Surrogate-model predictions

1. TiSi(001)/MgCl₂(0001) junction: surrogate r2SCAN+rVV10 (remark: this method failed a lab check: work of separation) work of separation W_sep 0.41 J m⁻²
2. Nb₂C(201)/Nd(0001) junction: surrogate r2SCAN+rVV10 work of separation W_sep 3.12 J m⁻²
3. Ag(111) deposited on LaPO₄(010): surrogate r2SCAN+rVV10 (remark: this method failed a lab check: a work of adhesion's change between two substrates) work of separation W_sep 0.51 J m⁻²
4. TiO(20-1)/RuAl(110) junction: surrogate r2SCAN+rVV10 work of separation W_sep 3.32 J m⁻²